## In$_{11}$Pt$_{12}$Bi$_2$P$_{23}$ in P3m1
ML-hybrid DFT (HSE06) results
volume per atom: 20 Å³ per atom